Estimates, from a fitted model

ML-estimated bulk modulus [GPa]
RuRe3 = 353
Li2TeBr6 = 17.0
Zr6CoSi2 = 121
Fe3H3LiO14P3 = 85
cobalt digermanide = 143
Co(CN)2 = 45.8
calcium bichromate = 29.1
P63/mmc Dy0.94Er0.06 = 41.6
NaAlGe3O8 = 78
AgCoNi = 143
TaSbMo2O8 = 155
MoCoC2 = 293
Tb0.25Dy0.75AlO3 = 204
DyMgTl = 60
Si8Ge11 = 83
Zr0.3C0.7O2 = 38.6